According to ML-r2SCAN+rVV10, amorphous Sb44In11Si40Ta5 (remark: a learned potential made the glass) has a density (d) of 5.50 g/cm3.
At the ML-r2SCAN level, SbTe2 [C2/m] shows an ion-clamped dielectric constant of 21.6.